monolayer GaTe on Rh(110); ML-r2SCAN+rVV10; unrelaxed interfacial cleavage energy: 1.67 J/m²
film of Pbca HfO2(010) on P6_3/mmc WS2(0001); ML-r2SCAN+rVV10 with HSE06 band edges; valence band offset ΔE_v (positive if lower in WS2): -3.06 eV